Estimates from a network trained on simulations for possibly hypothetical materials.

Formula & Symmetry & Functional & Minimum principal-axis bare plasma energy ħω_p,min [eV] \\
\hline
La$_{3}$Lu$_{4}$TiNb$_{6}$W$_{2}$ & No. 123 & ML-r²SCAN & 2.36 \\